{"compound": "Cu alloyed with As (T = 700 K)", "method": "ML-DFT-r2SCAN", "free energy of segregation to grain boundaries [eV]": -0.59}
{"compound": "(100) MoNbBC surface", "space_group": "Cmcm, orthorhombic", "method": "ML-RPBE", "adsorption energy of C by RPBE [eV]": 1.69}
{"compound": "Ca2RhGa6", "space_group": "C2/m", "system": "Ga migration by the interstitial mechanism, path: the easiest", "method": "ML-r2SCAN on a learned potential's paths", "migration barrier [eV]": 0.24}
{"compound": "(201) Ta₄NiMgO₁₂ surface", "space_group": "Cmmm, orthorhombic", "method": "ML-DFT-r2SCAN", "surface energy [J/m2]": 1.23}
{"compound": "monolayer GaS/ZrN(100) interface", "method": "ML-r2SCAN+rVV10", "unrelaxed work of separation [J/m²]": 1.45}
{"compound": "PdNi₅S₄", "space_group": "C2, monoclinic", "method": "ML-DFT-r2SCAN", "formation energy [eV/atom]": -0.38}
{"compound": "Ni₃V₂Ti₃O₁₀", "space_group": "I4₁/amd, tetragonal", "method": "ML-HSE06, on the structure from r2SCAN+U", "electronic permittivity": 5.96}
{"compound": "MgVIrPd2", "space_group": "I4/mmm", "method": "ML-DFT-r2SCAN", "predicted band gap [eV]": 0.00}
{"compound": "Ca14ZnNiO16", "space_group": "C2/c", "method": "ML-r2SCAN+U and HSE06", "electronic permittivity": 3.49}
{"compound": "ThSi₇Ir₉", "space_group": "R-3m, rhombohedral", "method": "ML-DFT-r2SCAN", "plasma frequency [eV]": 3.89}
{"compound": "Zr–Si–Se–S glass (58 at.% Zr, 5 at.% Si, 26 at.% Se and 11 at.% S)", "method": "ML-DFT-r2SCAN", "remark": "a learned potential made the glass", "static dielectric constant": 18.9}
{"compound": "As₅Sn₃", "space_group": "P6₃/mcm, hexagonal", "method": "ML-DFT-r2SCAN", "formation energy [eV/atom]": 0.01}
{"compound": "Ti₀.₇Bi₀.₁₇Si₀.₁₃Ox glass", "method": "ML-r2SCAN+rVV10", "remark": "a learned potential made the glass", "formation energy [eV/atom]": -2.97}
{"compound": "Mo₃Fe₂O₁₂", "space_group": "R-3c, rhombohedral", "system": "Pr substituting for O (Pr_O), growth conditions most conducive to defect formation", "method": "ML-r2SCAN with HSE06 band edges", "remark": "further charges may be stable", "formation energy with Fermi level in mid gap [eV]": 2.87}
{"compound": "Sr₃SbN", "space_group": "Pnma, orthorhombic", "system": "T = 300 K", "method": "ML-r2SCAN+rVV10", "isotopically pure lattice thermal conductivity [W/(m K)]": 1.98}
{"compound": "W-Ba-O-N glass (cation ratio W:Ba = 57:43, N/(N+O) = 0.14)", "method": "ML-r2SCAN+rVV10", "remark": "a learned potential made the glass", "formation energy [eV/atom]": -2.53}
{"compound": "Al-B-Si-O-N glass (cation ratio Al:B:Si = 47:34:19, N/(N+O) = 0.71)", "method": "ML-r2SCAN+rVV10", "remark": "a learned potential made the glass", "Young's modulus [GPa]": 188}
{"compound": "CaHfO₃/KNb₀.₂₅Sb₀.₇₅O₃ heterojunction, coherently strained to (001)-oriented AgSbO₃", "method": "an ML model of a dielectric-dependent hybrid + SOC", "remark": "this method failed a lab check", "hole barrier from the first layer into the second [eV]": 0.34}
{"compound": "C₁₄H₁₃Cl₂NO₂S", "space_group": "P-1, triclinic", "method": "ML-r2SCAN+rVV10", "predicted band gap [eV]": 3.42}
{"compound": "MoRa₂O₅", "space_group": "I4mm, tetragonal", "method": "ML-DFT-r2SCAN", "static dielectric constant": 12.8}
{"compound": "Ti alloyed with Zr (T = 500 K)", "method": "ML-DFT-r2SCAN", "free energy of segregation to grain boundaries [eV]": -0.17}
{"compound": "Al0.9375Ga0.0625N/In0.25Ga0.75N on GaN(0001)", "method": "ML-HSE06 + SOC", "remark": "this method failed a lab check", "electron barrier from the first layer into the second [eV]": -1.58}
{"compound": "FeNiZn4", "space_group": "Pmma", "system": "(111) surface", "method": "an ML model of the study of adsorption in HSE06 (starting from r2SCAN's structures)", "adsorption energy of S by HSE06 [eV]": -1.72}
{"compound": "TbCoGe2", "space_group": "Cmcm", "system": "neutral Ge vacancy, Ge-rich", "method": "ML-DFT-r2SCAN", "formation energy [eV]": 1.66}
{"compound": "GaAs0.4375Sb0.5625/ZnTe on GaAs(001)", "method": "ML-HSE06 + SOC", "remark": "this method failed a lab check", "hole barrier from the first layer into the second [eV]": 0.40}
{"compound": "(101) SnFe₂SrN₄ surface", "space_group": "I-42m, tetragonal", "method": "ML-DFT-r2SCAN", "ionization potential [eV]": 3.24}
{"compound": "AgSrTeF", "space_group": "P4/nmm, tetragonal", "system": "vacant Ag site (Va_Ag)", "method": "ML-DFT-HSE06", "remark": "further charges may be stable", "transition level above valence band (0/-1) [eV]": 0.03}
{"compound": "MgBa₂Sb₂", "space_group": "Ibam, orthorhombic", "method": "ML-r2SCAN+rVV10", "remark": "without LO-TO splitting", "highest zone-center phonon [cm-1]": 257}
{"compound": "Os(0001) on ZrO2(001) (tetragonal zirconia structure)", "method": "ML-r2SCAN+rVV10 with HSE06 band edges", "electron barrier [eV]": 1.78}
{"compound": "CsMnBr3·2H2O", "space_group": "Pcca", "method": "ML-DFT-HSE06", "predicted band gap [eV]": 4.91}
{"compound": "(010) SnCo₂Zr₂ surface", "space_group": "Cmmm, orthorhombic", "method": "ML-DFT-r2SCAN", "work function [eV]": 4.59}
{"compound": "(102) P₃Pt₄N surface", "space_group": "P4/nmm, tetragonal", "method": "ML-DFT-r2SCAN", "work function [eV]": 5.14}